Machine-learning estimates, not calculations

| crystal | space group | case | functional | remark | result |
|---|---|---|---|---|---|
| monoclinic HfO2 | P21/c | Ca on Hf's site next to Na on Hf's site | ML-estimated HSE06 hybrid DFT | shallow levels aren't counted | transition level above valence band (0/-1) 0.88 eV |
| α-quartz silicon dioxide | P3221 | Zn-for-Si substitution paired with the O self-interstitial | ML-predicted HSE06 hybrid DFT | shallow levels aren't counted | transition level above valence band (0/-1) 2.07 eV |
| 4H-silicon carbide | - | Cl-for-C substitution paired with a Ti-for-Si substitution | estimated HSE06 hybrid DFT | - | binding energy (positive if they attract) (Cl_C(+1) + Ti_Si(0) → Cl_C–Ti_Si(+1)) 1.56 eV |
| C | Fd-3m | Re migration by the interstitial mechanism, diamond-cubic, charge 0 | ML-predicted r2SCAN meta-GGA | - | migration barrier 3.42 eV |